Neural-network predictions for materials that may not exist (not first-principles results):

polar orthorhombic ZrO2(100)/pyrochlore Lu2Sn2O7(110) junction
functional: ML-r2SCAN+rVV10
remark: this method failed a lab check
separation work: 1.58 J m-2